Within an ML model of a dielectric-dependent hybrid + SOC, PbHfO3/KTa0.25Nb0.75O3 on PbHf0.25Sn0.75O3(001) (remark: this method failed a lab check) is found to have a valence band lineup (PbHfO₃ measured from KTa₀.₂₅Nb₀.₇₅O₃) of 0.56 eV. β-AlIn0.25Ga0.75O3/β-Al0.5In0.5GaO3 on β-Al0.25Ga1.75O3(−201) was studied in an ML model of a dielectric-dependent hybrid + SOC (remark: this method failed a lab check), where its valence band lineup (β-AlIn₀.₂₅Ga₀.₇₅O₃ measured from β-Al₀.₅In₀.₅GaO₃) equals -0.47 eV. Within an ML model of a dielectric-dependent hybrid + SOC, β-Al0.75In0.25GaO3/β-Al1.5Ga0.5O3 on β-Ga2O3(010) (remark: this method failed a lab check) is found to have a valence band lineup (β-Al₀.₇₅In₀.₂₅GaO₃ measured from β-Al₁.₅Ga₀.₅O₃) of 0.15 eV. the junction between PbTiO₃ and PbHf₀.₂₅Ti₀.₇₅O₃ on a (001) Ba₀.₅Ca₀.₅HfO₃ substrate was studied in an ML model of a dielectric-dependent hybrid + SOC (remark: this method failed a lab check), where its valence band lineup (PbTiO₃ measured from PbHf₀.₂₅Ti₀.₇₅O₃) equals 0.12 eV. La0.5Bi0.5InO3/Sr0.5Pb0.5TiO3 on GdScO3(001) was studied in an ML model of a dielectric-dependent hybrid + SOC (remark: this method failed a lab check), where its valence band lineup (La₀.₅Bi₀.₅InO₃ measured from Sr₀.₅Pb₀.₅TiO₃) equals -0.21 eV. Within an ML model of a dielectric-dependent hybrid + SOC, the junction between KNbO₃ and Sr₀.₅Pb₀.₅TiO₃ on a (001) LaGa₀.₂₅In₀.₇₅O₃ substrate (remark: this method failed a lab check) is found to have a valence band lineup (KNbO₃ measured from Sr₀.₅Pb₀.₅TiO₃) of -0.61 eV. Within an ML model of a dielectric-dependent hybrid + SOC, the junction between Sr₀.₅Pb₀.₅HfO₃ and YInO₃ on a (001) LSAT substrate (remark: this method failed a lab check) is found to have a valence band lineup (Sr₀.₅Pb₀.₅HfO₃ measured from YInO₃) of 0.68 eV. KNbO3/Ba0.5Sr0.5ZrO3 on Sr0.5Pb0.5SnO3(001) was studied in an ML model of a dielectric-dependent hybrid + SOC (remark: this method failed a lab check), where its valence band lineup (KNbO₃ measured from Ba₀.₅Sr₀.₅ZrO₃) equals 0.60 eV.